{"formula": "CLiPaS", "sg": "#166", "xc": "ML-DFT (r2SCAN)", "estimated band gap with spin-orbit coupling [eV]": 0.53}
{"formula": "Ir2NiTi", "sg": "#119", "xc": "ML-DFT (r2SCAN)", "interband ε2 (5 eV)": 9.1}